Neural-network predictions for known or invented materials (not first-principles results):

Ba$_{5}$Ca$_{12}$Er$_{8}$Mg$_{5}$ (P$\bar{3}$m1, #164) by ML-DFT (r2SCAN) -> K$_{0}$ 20 GPa
TiPd4Zn4 (I4/mmm) by ML-DFT (r2SCAN) -> K$_{0}$ 154 GPa
Zr$_{8}$Mg (I4/mmm, #139) by ML-DFT (r2SCAN) -> K$_{0}$ 83 GPa
YCr$_{5}$Fe$_{7}$ (Imm2, #44) by ML-DFT (r2SCAN) -> K$_{0}$ 115 GPa
Ac$_{2}$AsSe (Fd$\bar{3}$m, #227) by ML-r2SCAN+rVV10 -> K$_{0}$ 68 GPa
HfZrC (Pmn21) by ML-DFT (r2SCAN) -> K$_{0}$ 152 GPa
Fr$_{28}$La$_{2}$Os$_{7}$O$_{31}$ (P6$_{3}$/mmc, #194) by ML-r2SCAN+rVV10 -> K$_{0}$ 35 GPa
Cs$_{4}$Cu$_{6}$O$_{5}$ (P6$_{3}$/m, #176) by ML-r2SCAN+U -> K$_{0}$ 20 GPa